Estimates, from a fitted model

For each compound: ML-estimated hardness [GPa]; ML-estimated modulus of rigidity [GPa]; ML-estimated thermal conductivity [W/(m K)]; ML-estimated thermal expansion coefficient α [10⁻⁶/K]; ML-estimated average volume per atom [Å³ per atom]
Ag2GeO3 | 3.1, 17.7, 1.15, 9, 14.3
InAl6 | 1.1, 22.8, 146, 22, 18.0
GeCl2 | 0.60, 9.1, 1.57, 28, 26
NbGaS4 | 3.1, 19.9, 2.31, 11, 23
EuNaYS3 | 2.2, 29.5, 1.91, 15, 24
Zr0.94Y0.06O1.926 | 12, 85, 4.26, 9, 11.5
Zr2Sn0.4Al0.6C | 4.9, 91, 21.0, 8, 17.3
AsP3Ni5 | 5.6, 59, 13.2, 13, 12.5
La0.9Ce0.1N0.94 | 10, 55, 2.27, 10, 18.3
Na4SrO3 | 2.3, 34.3, 4.86, 23, 15.2
Ta0.96Re0.04 | 2.3, 76, 35.5, 6.5, 17.9
AuZr4Pr | 3.5, 29.8, 4.55, 10, 24
Mn0.703Co0.0099Fe0.2371Cu0.05 | 6.0, 74, 10.9, 14, 12.6
Fe2Si0.3Ge0.7S4 | 3.2, 29.9, 1.94, 12, 18.9
orthorhombic CeWB4 (Pbam, orthorhombic) | 24, 158, 12.9, 6.1, 11.0
Fe5GeB2 | 11, 97, 12.0, 11, 10.2
Fe0.97Nd1.99As0.018V0.002O4 | 6.8, 56, 2.58, 10, 13.7
Hf2Ag0.95Au0.05 | 2.4, 51, 27.1, 9, 20
DyAl2Rh5 | 6.0, 82, 24.5, 10, 15.0
Er2Hf2O7 | 13, 97, 1.82, 8, 12.9
Ti2GaCo4 | 10, 78, 13.2, 11, 12.6
hexagonal Ti2Al0.7Ga0.3C (P63/mmc, hexagonal) | 5.4, 112, 32.0, 9, 13.8
Bi2.92Sr0.0016Pb0.0184Te1.01Se1.73S0.32 | 0.9, 18.5, 0.466, 16, 30